Learned estimates of DFT results

## Ag(Zn) alloy at 650 K
ML-DFT-r2SCAN results
grain boundary segregation free energy: -0.14 eV

## Ba2TiGeO6 (space group Pmmn)
ML-HSE06 with spin-orbit coupling results
predicted energy gap: 3.91 eV

## Zn3ScN3 (space group R-3m), at 300 K
ML-DFT-r2SCAN results
isotope-pure lattice thermal conductivity (LTC): 4.7 W/(m K)

## Zr-terminated orthorhombic perovskite-structured CaZrO3(010) covered by Zr(0001)
ML-r2SCAN+rVV10 with HSE06 band edges results
n-SBH: 1.31 eV